Estimated by a model fitted to DFT

formula  space group  case  functional  result
rock-salt MgO  -  Cl interstitial in charge state +3  ML-estimated HSE06  migration energy 1.69 eV
SiC  -  interstitially diffusing W in charge state +2, 4H  surrogate r2SCAN  energy barrier for diffusion (excluding formation) 2.36 eV
BeO  P63mc  +3 state of mobile interstitial Sc, wurtzite  ML-estimated r2SCAN  migration barrier 1.93 eV
TiSi2  Fddd  O(Si) diffusing via V(Si), C54  ML-r2SCAN  migration barrier 1.2 eV
Sc2O3  -  +1 state of Cl on the O site paired with a O vacancy, bixbyite  ML-predicted r2SCAN  diffusion barrier 3.02 eV
Si  Fd-3m  0 state of the interstitial Be atom, diamond-cubic  surrogate r2SCAN  energy barrier for diffusion (excluding formation) 0.63 eV
SnO  P4/nmm  Ge on interstitial sites carrying total charge +2, tetragonal  surrogate r2SCAN  energy barrier for diffusion (excluding formation) 0.96 eV
LaAlO3  -  +4 state of interstitial Si atoms, rhombohedral  ML-estimated HSE06  energy barrier for diffusion (excluding formation) 2.31 eV
monoclinic ZrO2  -  mobile interstitial As with charge +1  ML-predicted r2SCAN  kinetic barrier to long-range diffusion 2.76 eV
In2O3  Ia-3  Br_int carrying total charge +3, bixbyite  ML-predicted r2SCAN  energy barrier for diffusion (excluding formation) 1.41 eV
NiSi  Pnma  Fe(Ni) diffusing via V(Ni), orthorhombic  surrogate r2SCAN  migration energy 2.53 eV
ZnO  P63mc  interstitial Mn atoms in charge state +3, wurtzite  ML-r2SCAN  long-range migration barrier 0.9 eV
GeO2  P3121  interstitial Mo in the +2 charge state, α-quartz  ML-HSE06  kinetic barrier to long-range diffusion 1.15 eV
ZnS  F-43m  interstitial Mo atom [+1], zinc-blende  ML-estimated r2SCAN  activation energy for migration 1 eV
Cu2O  -  S_i^+2, cuprite  ML-r2SCAN  diffusion barrier 0.79 eV
SiGe  -  interstitially diffusing Nb, q = -1, ordered zinc-blende  ML-estimated HSE06  kinetic barrier to long-range diffusion 1.98 eV
Ga2O3  -  0 state of Mn in interstitial configuration, β-phase  estimated HSE06  migration enthalpy 0.1 eV
anatase TiO2  -  Te_i carrying total charge +4  estimated r2SCAN  energy barrier for diffusion (excluding formation) 1.86 eV
La2O3  P-3m1  vacancy-mediated P_La (V_La partner) [-1], hexagonal  ML-r2SCAN  migration barrier 2.39 eV
Al  Fm-3m  Al-site Cu with an adjacent Al vacancy, fcc  ML-r2SCAN  rate-limiting migration barrier 0.79 eV
SiO2  P3221  Cu migration by the interstitial mechanism, α-quartz, charge +2  estimated HSE06  hopping barrier for long-range diffusion 0.11 eV
Ir  Fm-3m  Br_Ir–V_Ir complex, fcc  surrogate r2SCAN  migration barrier 1.94 eV
C  Fd-3m  Co migration by the vacancy mechanism, diamond-cubic, on C's site, paired with a vacancy of C, charge 0  ML-predicted r2SCAN  migration barrier 7.48 eV
zinc-blende GaSb  -  Mo interstitial in charge state 0  ML-r2SCAN  migration barrier 1.02 eV